A fitted model's guesses for real and hypothetical materials:

We ran ML-r2SCAN on a-SiO₂/a-HfO₂ (oxide layer: 50% Ag + 50% Sr) (remark: a learned potential made the glass; this method failed a lab check; the HfO2 is largely crystalline) and found that its threshold-voltage change (ΔVTH) is -1.169 V. When a-SiO₂/a-HfO₂ (oxide layer: 75% Mg + 25% Pa) is calculated with ML-r2SCAN (remark: a learned potential made the glass; this method failed a lab check; the HfO2 is largely crystalline), the threshold-voltage change (ΔVTH) is -0.265 V. We ran ML-r2SCAN on a-SiO₂/a-HfO₂ (oxide layer: 75% Zr + 25% Al) (remark: a learned potential made the glass; this method failed a lab check; the HfO2 is largely crystalline) and found that its threshold-voltage change (ΔVTH) is -0.028 V. We ran ML-r2SCAN on a-SiO₂/a-HfO₂ (oxide layer: 75% Al + 25% Sr) (remark: a learned potential made the glass; this method failed a lab check; the HfO2 is largely crystalline) and found that its threshold-voltage change (ΔVTH) is -0.286 V. We ran ML-r2SCAN on a-SiO₂/a-HfO₂ (oxide layer: 75% Sm + 25% Dy) (remark: a learned potential made the glass; this method failed a lab check; the HfO2 is largely crystalline) and found that its threshold-voltage change (ΔVTH) is -0.474 V. We ran ML-r2SCAN on a-SiO₂/a-HfO₂ (oxide layer: 50% Ba + 50% V) (remark: a learned potential made the glass; this method failed a lab check; the HfO2 is largely crystalline) and found that its threshold-voltage change (ΔVTH) is -0.775 V. We ran ML-r2SCAN on a-SiO₂/a-HfO₂ (oxide layer: 75% Ti + 25% Gd) (remark: a learned potential made the glass; this method failed a lab check; the HfO2 is largely crystalline) and found that its threshold-voltage change (ΔVTH) is -0.142 V. When a-SiO₂/a-HfO₂ (oxide layer: 50% Tm + 50% Y) is calculated with ML-r2SCAN (remark: a learned potential made the glass; this method failed a lab check; the HfO2 is largely crystalline), the threshold-voltage change (ΔVTH) is -0.318 V. We ran ML-r2SCAN on a-SiO₂/a-HfO₂ (oxide layer: 50% Sc + 50% Yb) (remark: a learned potential made the glass; this method failed a lab check; the HfO2 is largely crystalline) and found that its threshold-voltage change (ΔVTH) is -0.179 V. When amorphous SiO2/HfO2 with an oxide layer of 75% P and 25% Sm is calculated with ML-r2SCAN (remark: a learned potential made the glass; this method failed a lab check; the HfO2 is largely crystalline), the threshold-voltage change (ΔVTH) is -0.457 V. When a-SiO₂/a-HfO₂ (oxide layer: 75% Cs + 25% V) is calculated with ML-r2SCAN (remark: a learned potential made the glass; this method failed a lab check; the HfO2 is largely crystalline), the threshold-voltage change (ΔVTH) is -1.718 V. When amorphous SiO2/HfO2 with an oxide layer of 50% Pa and 50% Ti, at 3.6×10¹⁴ cations/cm² is calculated with ML-r2SCAN (remark: a learned potential made the glass; this method failed a lab check; the HfO2 is largely crystalline), the threshold-voltage change (ΔVTH) is -0.150 V.